Formula, Symmetry, Case, Functional, Remark, Result
Ac1 La1 O8 Ta2, "I-4m2, no. 119", -, ML-r²SCAN, -, effective mass of electrons 0.79 m₀
B1 Cu1 H3 N6, "P-1, no. 2", -, ML-r2SCAN+rVV10, -, valence-band hole effective mass 6.0 m₀
film of LuB2 on BeTe(001), -, -, ML-r²SCAN, -, energy per unit interface area 0.70 J/m^2
amorphous Se0.41Ge0.27S0.17As0.15, -, -, ML-r2SCAN+rVV10, a learned potential made the glass, Young modulus 19.2 GPa
amorphous Ti0.73Ta0.27O2.13, -, -, ML-r²SCAN, a learned potential made the glass, zero-frequency dielectric constant 27.3
hexagonal Hf2S(0001) grown on orthorhombic As2O5(100), -, -, ML-r2SCAN+rVV10, this method failed a lab check, work per unit area to separate the interface into two free surfaces 6.68 J/m^2
lead metavanadate, "C2/m, no. 12", for T = 300 K, ML-r2SCAN+U, -, κL (isotopically pure) 2.25 W/(m K)
amorphous Se0.52S0.43Sb0.05, -, -, an ML model of a learned potential, -, dens. 3.36 g/cc
Cu2 S4 Te1 Zn1, "I-42m, no. 121", -, ML-r²SCAN, without LO-TO splitting, highest Γ-point phonon frequency 329 cm^-1
Ca1 H6 Ir1 K1, "F-43m, no. 216", Ir self-interstitial, ML-r2SCAN+rVV10 with HSE06 band edges, further charges may be stable, trap level Et − Ev (+1/0) 2.78 eV
KTaS4, P21, -, ML-HSE, -, predicted Eg 1.92 eV
Ag9 Ca4 Mg7 Zn2, "Pmma, no. 51", -, ML-r²SCAN, -, formation energy -0.22 eV/atom